# Machine-learning estimates for known or invented materials

amorphous Si55Ca40Y5 oxynitride with 47% N by ML-r²SCAN+rVV10 (remark: a learned potential made the glass) => formation energy -2.31 eV atom⁻¹
Zr6CuRe2Ni15 (C2/m, monoclinic) by ML-r²SCAN => estimated bandgap energy 0.00 eV
Y3ZrTl3Cu6 (Pmm2) by ML-r²SCAN => rigidity modulus 38.8 GPa
nickel germanide/3C-SiC(001) interface by ML-r²SCAN with HSE06 band edges (remark: this method failed a lab check) => n-type barrier height 0.64 eV
(10-10) SrRu2Ni3 surface (P6/mmm, hexagonal) by an ML model of the study of adsorption in HSE06+D4 (starting from r²SCAN's structures) => E_ads(S) from HSE06+D4 -3.06 eV
NaLi2H5 (P63, hexagonal) by ML-r²SCAN+rVV10 => hole effective mass m_p* 1.80 m0
(01-18) KSn2GeIr surface (R-3m, rhombohedral) by ML-r²SCAN => E_vac − E_F 3.64 eV
bilayer of MnF2 by ML-r²SCAN+rVV10 (remark: this method failed a lab check) => work of separation 0.335 J m⁻²
ZnO/In0.3125Al0.1875Ga0.5N on GaN(0001) by ML-HSE06 + spin-orbit coupling (remark: this method failed a lab check) => valence-band offset (first layer minus the second layer) -0.08 eV
CoGaB metallic glass (atomic ratio Co:Ga:B = 72:12:16) by ML-r²SCAN (remark: a learned potential made the glass) => dens. 8.40 g/cm³
silver(111)/wolframite-structured indium tantalate (−111) by ML-r²SCAN+rVV10 (remark: this method failed a lab check) => work of separation 0.85 J m⁻²
V3BrF7 (P42/mmc, tetragonal) by ML-HSE06 => estimated bandgap energy 0.04 eV